Estimated by a model fitted to DFT

As substituting for Ge next to one Be atom in an interstitial position in diamond-cubic Ge was studied in surrogate HSE06, where its binding energy (positive if they attract) (As_Ge(+1) + Be_i(0) → As_Ge–Be_i(+1)) equals 0.42 eV.

In substituting for Ti and Be at a site normally held by Ti on neighbouring sites in anatase TiO2 was studied in estimated HSE06, where its energy lowering upon pairing, Be_Ti(+1) + In_Ti(0) → Be_Ti–In_Ti(+1) equals 0.88 eV.

Within estimated HSE06, a Nb_B substitution beside hafnium in place of one boron atom in bulk hexagonal BN is found to have a binding energy (Fermi level at the conduction band's bottom) of 1.14 eV.

Within ML-estimated HSE06, a tantalum atom occupying a silicon site next to a vacancy on the oxygen site in zircon, ZrSiO4 is found to have a binding energy with the Fermi level at mid-gap of 0.43 eV.

Within ML-HSE06, the Y_Al-Zr_Al complex in α-Al2O3 is found to have a complex binding energy, Y_Al(0) + Zr_Al(-1) → Y_Al–Zr_Al(-1) of 0.75 eV.

Within estimated HSE06, N substituting for O paired with Sc on the Hf site in polar orthorhombic HfO2 is found to have an energy lowering upon pairing, N_O(+4) + Sc_Hf(-1) → N_O–Sc_Hf(+3) of 1.38 eV.

Substitutional Bi on the Si sublattice paired with interstitial Na in 4H-SiC was studied in surrogate HSE06, where its neutral complex dissociation energy equals 1.69 eV.

Within surrogate HSE06, La on Ge's site next to P on Ge's site in rutile GeO2 is found to have a complex binding energy for total charge 0 of 0.89 eV.

Within estimated r2SCAN, chlorine hopping via vacancies in InP [F-43m] (zinc-blende, on P's site, paired with a vacancy of P, charge -1) is found to have a kinetic barrier to long-range diffusion of 2.28 eV.

Within ML-estimated r2SCAN, Br atom at an interstitial site, q = +1 in AlAs [F-43m] (zinc-blende) is found to have a migration enthalpy of 1.34 eV.

The nearest-neighbour pair of one Re atom in place of a host In atom and Li substituting for In in bixbyite In2O3 [Ia-3] was studied in surrogate HSE06 (remark: shallow levels aren't counted), where its depth of the +1/0 level below the CBM equals 0.07 eV.

Fe on Si's site next to Y on Si's site in α-quartz SiO2 was studied in estimated HSE06, where its binding energy with pair and constituents neutral equals 1.04 eV.

Ga substituting for Si paired with a Ni interstitial in zinc-blende SiGe [F-43m] (an ordered alloy) was studied in surrogate HSE06, where its charge-conserving binding energy for Ga_Si(-1) + Ni_i(+1) + h⁺ → Ga_Si–Ni_i(+1) equals 0.52 eV.

Within ML-HSE06, substitutional Mo on the Zr site paired with one Sc atom in place of a host Zr atom at nearest-neighbour distance in monoclinic ZrO2 is found to have a binding energy with the Fermi level at the conduction band's bottom of -0.15 eV.

Li on Sc's site next to Se on O's site in C-type Sc2O3 was studied in estimated HSE06, where its binding energy (positive if they attract) (between neutral defects) equals 3.57 eV.

Within ML-r2SCAN, the interstitial Cr atom [0] in Ga2O3 [C2/m] (β-phase) is found to have a migration barrier of 0.35 eV.

A complex of a vacancy on the N site and a Be atom at an interstitial site in wurtzite GaN was studied in estimated HSE06 (remark: shallow levels aren't counted), where its +3/+1 thermodynamic level (from VBM) equals 1.56 eV.

Interstitially diffusing As in charge state +1 in WS2 [P63/mmc] (bulk 2H) was studied in ML-predicted r2SCAN, where its migration barrier equals 0.95 eV.

The Bi_Ti-V_Ti pair in TiSi2 [Fddd] (C54) was studied in ML-r2SCAN, where its activation energy for migration equals 4.31 eV.

An interstitial Cu atom immediately neighbouring the C_i defect in diamond cubic Si [Fd-3m] was studied in ML-HSE06, where its binding energy (positive if they attract) (Fermi level at the conduction band's bottom) equals 1.61 eV.

Within ML-estimated r2SCAN, Fe in interstitial configuration in the 0 charge state in HfZrO4 [Pc] (ordered ferroelectric) is found to have a hopping barrier for long-range diffusion of 1.49 eV.

Within surrogate HSE06, a complex of the Te-on-O substitution and one Li atom in an interstitial position at nearest-neighbour separation in crystalline InGaZnO4, with Ga and Zn ordered in rows is found to have a binding energy with pair and constituents neutral of 0.3 eV.

Within estimated HSE06, a nearest-neighbor pair of a chromium interstitial and substitutional indium on the beryllium sublattice in wurtzite BeO [P63mc] is found to have a binding energy (attraction positive) for In_Be(0) + Cr_i(0) → In_Be–Cr_i(0) of 1.76 eV.

Within ML-predicted HSE06, B interstitial in charge state -1 in Y2O3 (bixbyite) is found to have a migration energy of 1.96 eV.

An iron atom at an interstitial site next to a hydrogen atom at an interstitial site in hafnon (HfSiO4) was studied in ML-estimated HSE06, where its pair binding energy (Fe_i(0) + H_i(-1) → Fe_i–H_i(-1)) equals 0.44 eV.

Within estimated HSE06, a nearest-neighbor pair of tin at an aluminum site and barium at an aluminum site in wurtzite AlN is found to have a pair binding energy at total charge -2 of -0.05 eV.

Within ML-predicted r2SCAN, Co migration by the interstitial mechanism in LaAlO3 [R-3c] (rhombohedral, charge +2) is found to have a migration barrier of 2.19 eV.